Estimates, from a fitted model

Columns: ML-estimated band-gap energy [electron volts]; ML-estimated bulk modulus [gigapascals]; ML-estimated highest phonon frequency [cm^-1]; ML-estimated formation enthalpy [eV/at.]
AsPSe1.5S1.5 | 2.13 14.9 511 -0.19
MgCd2S0.15Te2.85 | 2.10 40.3 274 -0.69
B0.9Al0.1 | 1.81 195 1102 -0.08
HBr0.92F0.08 | 6.36 7.5 1955 -0.48
H2CIBr | 3.81 9.2 2790 -0.05
Ga2SiAg2S6 | 3.07 47.8 542 -0.72
Ba2As1.78Bi0.22Se5 | 1.36 29.4 278 -1.14
SrCo3O6 | 0.94 101 750 -1.66
K0.97Rb0.03HCO3 | 6.91 22.8 2505 -1.69
Na3BTe3 | 2.36 14.7 737 -0.64
FeO2S2.97Cr0.03Cl4 | 2.36 11.9 941 -0.84
LaMn2H7Pd | 1.39 63 1515 -0.35
GaP0.7Sb0.3 | 1.71 78 362 -0.40
BaAg2Ge0.4Sn0.6Se4 | 1.47 36.8 272 -0.82
Nd2SnO5 | 4.26 142 691 -3.14
MnSn2O6 | 2.31 208 752 -1.90
HoV0.8Te0.2O3 | 1.18 156 753 -3.17
Ba2ScAlTe5 | 1.33 32.5 345 -1.48
F2Xe0.98Ca0.02 | 3.98 12.4 542 -0.69
Mo0.3Hf0.7S2 [P63/mmc] | 1.07 43.9 377 -1.44
In2Cu0.05Ag0.95Te3I | 1.29 23.3 183 -0.38
Cs6Ho21Se34I | 1.87 38.8 218 -2.04
EuCsVSe4 | 0.89 22.2 334 -1.38
KPbCdS3F | 2.24 30.7 425 -1.08